## Ga₂BaSe₄ (Cmm2)
ML-r2SCAN+rVV10 results
elastic stiffness C33: 59 GPa

## AuNi₂Ba₂ (C2/c)
ML-r2SCAN results
elastic stiffness C33: 63 GPa

## AlMgYGe₂ (P3m1)
ML-r2SCAN results
elastic stiffness C33: 131 GPa

## MgBiY₄Se₄ (I4/m)
ML-r2SCAN+rVV10 results
elastic stiffness C33: 156 GPa